crystal & space group & case & functional & ionisation energy [eV] \\
\hline
Be5Si8GeN10 & Pmm2 & (111) surface, from the bulk band edges & ML-HSE06 hybrid DFT & 5.1 \\
(010)-oriented KH₂AsO₂ surface & C2/c & from the bulk band edges & ML-HSE06 hybrid DFT & 6.0 \\